Surrogate-model predictions

o-hafnium dioxide (No. 29), Be–Sr complex (Be_Hf–Sr_Hf) by ML-HSE06 hybrid DFT -> binding energy (positive if they attract) (between neutral defects) 2.13 eV
theta-aluminium oxide (No. 12), La–Sc complex (La_Al–Sc_Al) by ML-predicted HSE06 hybrid DFT -> binding energy (positive if they attract) (La_Al(+2) + Sc_Al(0) → La_Al–Sc_Al(+2)) 0.15 eV
sinoite (disilicon dinitride oxide), C–Cd complex (C_N–Cd_Si) by ML-estimated HSE06 hybrid DFT -> binding energy (positive if they attract) (C_N(-1) + Cd_Si(-2) → C_N–Cd_Si(-3)) -1.73 eV
monoclinic gallia, Al–Fe complex (Al_Ga–Fe_Ga) by ML-HSE06 hybrid DFT -> binding energy (positive if they attract) (Al_Ga(0) + Fe_Ga(+1) → Al_Ga–Fe_Ga(+1)) 0.03 eV